# Learned estimates of DFT results for known or invented materials (not calculations)

compound; space group; system; functional; remark; ionization potential [eV]
barium platinum sulfide BaPt2S3; P41212; (101) surface, from the bulk band edges; ML-HSE06; -; 4.72
Al2(Fe3O7)(OLi); Pnma; (011) surface, from the bulk band edges; ML-r²SCAN; -; 6.09
lanthanum erbium oxide LaErO3; P3m1; (11-20) surface, from the bulk band edges; ML-r²SCAN; 4f levels left out; 4.79
Mg4ZnCdPb4Se10 (11-20); P3m1; from the bulk band edges; ML-r²SCAN; -; 5.11
calcium silver fluoride CaAgF3; Pnma; (100) surface, from the bulk band edges; ML-HSE06; -; 7.40
sodium chromate (010); Pnma; from the bulk band edges; ML-r²SCAN; -; 7.12
BaTi6CdS4O22 (010); Cc; from the bulk band edges; ML-r²SCAN; -; 6.77
strontium gallium phosphide Sr3Ga2P4; Pnma; (010) surface, from the bulk band edges; ML-HSE06; -; 3.44
YMgAlGa2O7; Pnma; (001) surface, from the bulk band edges; ML-r²SCAN; -; 6.71
Zr-Pd-Ga-Bi compound Zr2Pd2GaBi; I-42d; (110) surface, from the bulk band edges; ML-r²SCAN; -; 4.23
strontium gallate (10-2); P21; from the bulk band edges; ML-r²SCAN; -; 6.78
strontium calcium iron fluoride SrCaFeF7; P2/c; (001) surface, from the bulk band edges; ML-HSE06; -; 8.83
SrAg2GeS4; Ama2; (100) surface, from the bulk band edges; ML-r2SCAN+rVV10; -; 4.65
C4H3LiN2O4 (24-1); C2/c; from the bulk band edges; ML-r2SCAN+rVV10; -; 6.71
LuYCu2O4; P-3m1; (01-13) surface, from the bulk band edges; ML-HSE06; -; 5.33
Be4P2Te; P42/nmc; (001) surface, from the bulk band edges; ML-r2SCAN+rVV10; -; 4.86
InGa7O12; P-1; (111) surface, from the bulk band edges; ML-HSE06; -; 8.49
potassium tungstate (001); C2/m; from the bulk band edges; ML-r²SCAN; -; 7.13
manganese aluminate (110); P4122; from the bulk band edges; ML-r2SCAN+U; -; 5.00
TeSO5 (001); P-1; from the bulk band edges; ML-HSE06; -; 9.06
Cr7(SbO4)6; P-1; (110) surface, from the bulk band edges; ML-r2SCAN+U; -; 5.89
gallium rhodium oxide GaRhO3; Pnma; (021) surface, from the bulk band edges; ML-r²SCAN; -; 5.90
BaFeAs2Se7; P-1; (010) surface, from the bulk band edges; ML-HSE06; -; 5.70
La2OBr3; C2/m; (20-1) surface, from the bulk band edges; ML-HSE06; -; 4.26